Surrogate-model predictions

According to estimated r2SCAN, the +2 state of the interstitial Ta atom in HfZrO4 [Pc] (ordered ferroelectric) has a hopping barrier for long-range diffusion of 2.27 eV.
According to surrogate HSE06, Hf on interstitial sites [+1] in Ge (diamond-cubic) has a hopping barrier for long-range diffusion of 1.93 eV.
According to ML-estimated HSE06, C on the Si site next to C at a Si site in beta-Si3N4 [P63/m] has a charge-neutral pair binding energy of 0.48 eV.
According to surrogate HSE06, a complex of Ti occupying one Mo site and Ti on the Mo sublattice at nearest-neighbour separation in bulk 2H-MoS2 has a binding energy (positive if they attract) (Ti_Mo(-2) + Ti_Mo(-1) → Ti_Mo–Ti_Mo(-3)) of -0.69 eV.
At the ML-predicted HSE06 level, the Sn_Al substitutional defect paired with the C-on-O substitution at nearest-neighbour distance in α-Al2O3 shows a charge-neutral pair binding energy of 3.95 eV.
According to ML-predicted HSE06, the Na_i-Ni_i pair in wurtzite ZnO (remark: shallow levels aren't counted) has a CBM-referenced depth of ε(+3/+2) of 2.07 eV.
At the ML-HSE06 level, one P atom in place of a host C atom with an empty Si lattice site as its nearest neighbour in 4H-SiC (remark: shallow levels aren't counted) shows a transition level for -1/-2 relative to the VBM of 2.39 eV.
According to estimated HSE06, Ti substituting for Hf immediately neighbouring an extra H atom between lattice sites in monoclinic HfO2 has a pair binding energy at total charge -3 of -0.36 eV.
According to ML-HSE06, one Be atom in an interstitial position immediately neighbouring Zr on the In sublattice in bixbyite In2O3 has a fixed-charge binding energy (q = +3) of -0.73 eV.
At the surrogate HSE06 level, Mg substituting for Sn paired with a Be_i interstitial in rutile SnO2 (remark: shallow levels aren't counted) shows a +1/0 level, VBM-referenced of 0.35 eV.
According to estimated HSE06, the 1NN complex of C at an interstitial site with N at a site normally held by O in cubic Sc2O3 [Ia-3] (remark: shallow levels aren't counted) has a location of ε(+5/+3) above the valence band edge of 0.37 eV.
According to ML-predicted HSE06, Se replacing a Si atom next to an extra, interstitial H atom in diamond cubic Si has a pair binding energy for a Fermi level at mid-gap of 1.44 eV.
At the ML-HSE06 level, C at a site normally held by B and Zn substituting for B side by side in bulk hexagonal BN shows an energy gain upon C_B(0) + Zn_B(-1) → C_B–Zn_B(-1) of 0.42 eV.
At the ML-estimated r2SCAN level, the -1 state of As interstitial in GeO2 (rutile) shows a migration barrier of 0.96 eV.
At the ML-predicted r2SCAN level, the I_N-V_N pair with charge -1 in GaN [P63mc] (wurtzite) shows a migration barrier of 4.42 eV.
At the surrogate HSE06 level, F at a site normally held by N directly beside one Cl atom in place of a host N atom in sinoite (Si2N2O) (remark: shallow levels aren't counted) shows an energy of the 0/-2 transition below the conduction band bottom of 1.37 eV.
At the ML-predicted HSE06 level, a complex of an interstitial O atom and the Br_O substitutional defect at nearest-neighbour separation in alpha-quartz SiO2 [P3221] (remark: shallow levels aren't counted) shows a ε(+1/0) measured down from the conduction band edge of 5.71 eV.
At the ML-r2SCAN level, the 0 state of C_O bound to a nearest-neighbour O vacancy in litharge-type SnO shows a migration energy of 1.46 eV.
At the ML-estimated HSE06 level, the C_O-Cl_i complex in monoclinic ZrO2 shows an energy lowering upon pairing, C_O(0) + Cl_i(0) → C_O–Cl_i(0) of 1.63 eV.
According to ML-predicted HSE06, C substituting for S next to Na substituting for Zn in zinc-blende ZnS (remark: shallow levels aren't counted) has a transition level above valence band (-2/-3) of 2.71 eV.
According to ML-HSE06, a complex of Y in place of one Hf atom and an extra, interstitial Na atom in HfSiO4 [I41/amd] (remark: shallow levels aren't counted) has a +1/0 charge-state transition energy above the VBM of 0.03 eV.
According to surrogate hybrid DFT (HSE06), interstitial vanadium next to Ti replacing Mg in periclase (magnesium oxide) has an association energy (Ti_Mg^2+ + vanadium_i^3+ -> (Ti_Mg-vanadium_i)^5+, > 0 is attractive) of -2.25 eV.
At the ML-predicted r2SCAN level, diffusing W interstitials carrying total charge +1 in zinc-blende GaP shows a migration energy of 1.07 eV.
According to surrogate HSE06, the Se_N-Ti_Al complex in wurtzite AlN has an energy lowering upon pairing, Se_N(+1) + Ti_Al(-1) → Se_N–Ti_Al(0) of 1.4 eV.
At the ML-estimated HSE06 level, Ge on Ga's site next to P on O's site in β-Ga2O3 shows a complex binding energy with E_F at the conduction band's bottom of 0.81 eV.
At the surrogate HSE06 level, C_Te bound to a nearest-neighbour Te vacancy carrying total charge -2 in CdTe [F-43m] (zinc-blende) shows a long-range migration barrier of 1.97 eV.
According to surrogate HSE06, Be on the Zn site next to a F_O substitution in InGaZnO4 [P2/m] (an ordered alloy) has an equilibrium binding energy at mid-gap of 0.3 eV.
At the surrogate HSE06 level, Zr substituting C and migrating via a C vacancy carrying total charge +1 in C (diamond-cubic) shows a migration barrier of 9.6 eV.
According to ML-estimated r2SCAN, Fe substituting Ti and migrating via a Ti vacancy in charge state 0 in rutile TiO2 has a migration barrier of 1.91 eV.
According to ML-predicted HSE06, a nearest-neighbor pair of a Te atom occupying an As site and Ge at a Ga site in zinc-blende GaAs [F-43m] has a complex binding energy, Ge_Ga(+1) + Te_As(+1) → Ge_Ga–Te_As(+2) of -0.48 eV.
According to ML-predicted r2SCAN, cadmium migration by the interstitial mechanism in Y2O3 [Ia-3] (bixbyite, charge +2) has a migration barrier of 0.94 eV.
According to ML-HSE06, Li on In's site next to S on P's site in ZB InP has a binding energy (positive if they attract) (between neutral defects) of 2 eV.